## monolayer WSe2 on NiAl(110)
ML-r²SCAN+rVV10 results
rigid work of separation: 0.57 J m-2

## 1L BiOBr supported on Ru(11-20)
ML-r²SCAN+rVV10 results
rigid work of separation: 0.82 J m-2

## monolayer WS2 on Ru(0001)
ML-r²SCAN+rVV10 results
rigid work of separation: 1.48 J m-2

## 1L BiOBr supported on IrTe2
ML-r²SCAN+rVV10 results
rigid work of separation: 0.23 J m-2